Task: estimate the ML-r2SCAN meta-GGA result for Cs3Sr2F7 (I4/mmm).
Answer: conduction-band effective mass 0.49 mₑ